Estimates from a network trained on simulations for materials that may not exist.

At the ML-r²SCAN+rVV10 level, P4/nmm BiOF(001) on I-4 ZnIn2Se4(100) (remark: this method failed a lab check) shows a work of separation of 0.22 J/m².